In$_3$V$_3$Cs$_3$Ge$_2$Te$_2$O$_{20}$ in P-1, #2; ML-HSE06; estimated VBM–CBM gap 2.46 eV